Estimates from a network trained on simulations for real and hypothetical materials (not calculations):

[ML-r²SCAN with HSE06's shift] amorphous Ge–Si–Te–S (21 at.% Ge, 7 at.% Si, 42 at.% Te and 30 at.% S) (remark: a learned potential made the glass; this method failed a lab check): estimated optical band gap Eg from the Tauc plot = 0.81 eV
[ML-r²SCAN with HSE06's shift] amorphous Sr–Te–S (24 at.% Sr, 56 at.% Te and 20 at.% S) (remark: a learned potential made the glass; this method failed a lab check): estimated optical band gap Eg from the Tauc plot = 1.09 eV
[ML-r²SCAN with HSE06's shift] amorphous Ti0.52Ta0.4Al0.08Ox (remark: a learned potential made the glass; this method failed a lab check): estimated optical band gap Eg from the Tauc plot = 4.23 eV
[ML-r²SCAN with HSE06's shift] amorphous Zr-Ti-O-N (cation ratio Zr:Ti = 85:15, N/(N+O) = 0.2) (remark: a learned potential made the glass; this method failed a lab check): estimated optical band gap Eg from the Tauc plot = 3.48 eV
[ML-r²SCAN with HSE06's shift] amorphous W33Sb25Zn24In18 oxide (remark: a learned potential made the glass; this method failed a lab check): estimated optical band gap Eg from the Tauc plot = 3.83 eV
[ML-r²SCAN with HSE06's shift] amorphous Pb0.62Al0.25Hf0.13Ox (remark: a learned potential made the glass; this method failed a lab check): estimated optical band gap Eg from the Tauc plot = 3.01 eV
[ML-r²SCAN with HSE06's shift] amorphous Sr86Co14 oxynitride with 12% N (remark: a learned potential made the glass; this method failed a lab check): estimated optical band gap Eg from the Tauc plot = 3.10 eV
[ML-r²SCAN with HSE06's shift] amorphous Ti0.43Nb0.29Si0.26Ta0.02Ox (remark: a learned potential made the glass; this method failed a lab check): estimated optical band gap Eg from the Tauc plot = 4.27 eV
[ML-r²SCAN with HSE06's shift] amorphous Ga–Si–Se (15 at.% Ga, 42 at.% Si and 43 at.% Se) (remark: a learned potential made the glass; this method failed a lab check): estimated optical band gap Eg from the Tauc plot = 1.54 eV
[ML-r²SCAN with HSE06's shift] amorphous N60Na26K14 oxide (remark: a learned potential made the glass; this method failed a lab check): estimated optical band gap Eg from the Tauc plot = 4.43 eV
[ML-r²SCAN with HSE06's shift] amorphous Bi-Al-O-N (cation ratio Bi:Al = 90:10, N/(N+O) = 0.15) (remark: a learned potential made the glass; this method failed a lab check): estimated optical band gap Eg from the Tauc plot = 2.66 eV
[ML-r²SCAN with HSE06's shift] amorphous Zr52Ti35Ta13 oxide (remark: a learned potential made the glass; this method failed a lab check): estimated optical band gap Eg from the Tauc plot = 4.32 eV
[ML-r²SCAN with HSE06's shift] amorphous Sn–As–S (20 at.% Sn, 25 at.% As and 55 at.% S) (remark: a learned potential made the glass; this method failed a lab check): estimated optical band gap Eg from the Tauc plot = 1.45 eV
[ML-r²SCAN with HSE06's shift] amorphous W0.54Ta0.46Ox (remark: a learned potential made the glass; this method failed a lab check): estimated optical band gap Eg from the Tauc plot = 4.07 eV
[ML-r²SCAN with HSE06's shift] amorphous Ge–Te–S (6 at.% Ge, 47 at.% Te and 47 at.% S) (remark: a learned potential made the glass; this method failed a lab check): estimated optical band gap Eg from the Tauc plot = 0.77 eV
[ML-r²SCAN with HSE06's shift] amorphous B-La-Si-O-N (cation ratio B:La:Si = 41:35:24, N/(N+O) = 0.11) (remark: a learned potential made the glass; this method failed a lab check): estimated optical band gap Eg from the Tauc plot = 5.41 eV
[ML-r²SCAN with HSE06's shift] amorphous Fe87Pt13 oxide (remark: a learned potential made the glass; this method failed a lab check): estimated optical band gap Eg from the Tauc plot = 3.71 eV
[ML-r²SCAN with HSE06's shift] amorphous Hf0.49Nb0.24Si0.19Al0.08Ox (remark: a learned potential made the glass; this method failed a lab check): estimated optical band gap Eg from the Tauc plot = 4.48 eV
[ML-r²SCAN with HSE06's shift] amorphous Mg–Ga–Te–S (43 at.% Mg, 9 at.% Ga, 13 at.% Te and 35 at.% S) (remark: a learned potential made the glass; this method failed a lab check): estimated optical band gap Eg from the Tauc plot = 2.27 eV
[ML-r²SCAN with HSE06's shift] amorphous Zn-B-O-N (cation ratio Zn:B = 91:9, N/(N+O) = 0.27) (remark: a learned potential made the glass; this method failed a lab check): estimated optical band gap Eg from the Tauc plot = 2.16 eV
[ML-r²SCAN with HSE06's shift] amorphous Ti0.55Y0.23Hf0.22Ox (remark: a learned potential made the glass; this method failed a lab check): estimated optical band gap Eg from the Tauc plot = 4.25 eV
[ML-r²SCAN with HSE06's shift] amorphous Ge–As–S (39 at.% Ge, 21 at.% As and 40 at.% S) (remark: a learned potential made the glass; this method failed a lab check): estimated optical band gap Eg from the Tauc plot = 1.02 eV
[ML-r²SCAN with HSE06's shift] amorphous Al0.48Y0.22La0.23Hf0.07Ox (remark: a learned potential made the glass; this method failed a lab check): estimated optical band gap Eg from the Tauc plot = 5.79 eV
[ML-r²SCAN with HSE06's shift] amorphous B-Si-La-O-N (cation ratio B:Si:La = 43:37:20, N/(N+O) = 0.11) (remark: a learned potential made the glass; this method failed a lab check): estimated optical band gap Eg from the Tauc plot = 5.76 eV